A fitted model's guesses for known or invented materials

Task: estimate the ML-r2SCAN meta-GGA result for YSnS2 [R-3m].
Answer: shear elastic modulus 18.5 GPa

Q: What does ML-r2SCAN+rVV10 give for Al4Ga4Sb4Se3O3 [C2]?
A: The E_form is -1.03 eV per atom.

Task: estimate the ML-r2SCAN meta-GGA result for intermetallic AlBe4Zn [F-43m, #216].
Answer: incompressibility 113 GPa

Task: estimate the ML-r2SCAN+rVV10 result for the ML WSi2N4/As(01-12) interface.
Answer: unrelaxed separation energy per unit area 0.33 J/m2

Q: What does ML-r2SCAN meta-GGA give for amorphous Sb67Ti21In12 oxide (remark: a learned potential made the glass)?
A: The energy of formation (E_form) is -2.04 eV per atom.

Task: estimate the ML-r2SCAN+rVV10 result for TlSbH2Cl8 [C2/m, #12].
Answer: estimated bandgap energy 2.23 eV

Task: estimate the ML-r2SCAN meta-GGA result for Sr3Al4Zn2Ag12 [P-1].
Answer: E_form -0.17 eV per atom

Task: estimate the ML-r2SCAN+rVV10 with HSE06 band edges result for Nd on Cd's site in CdGeAs2 [I-42d] (in the growth that favours it most) (remark: further charges may be stable).
Answer: energy of defect formation with the Fermi level at the gap centre 1.89 eV

Q: What does ML-r2SCAN+rVV10 give for Nd20C2S3O27 [Immm, #71]?
A: The E_form is -3.32 eV per atom.

Task: estimate the ML-r2SCAN+rVV10 with HSE06 band edges result for the ML ZrS3/Mo(110) interface (remark: this method failed a lab check).
Answer: electron injection barrier -0.04 eV

Q: What does an ML model of a learned potential give for melt-quenched amorphous Si0.57Ti0.43O2?
A: The dens. is 2.80 g cm⁻³.

Task: estimate the ML-r2SCAN meta-GGA result for the (1 1 0) surface plane of LiTiNbO5 (lithium titanium niobium oxide) [Cmc21, #36].
Answer: VBM depth below vacuum 7.02 eV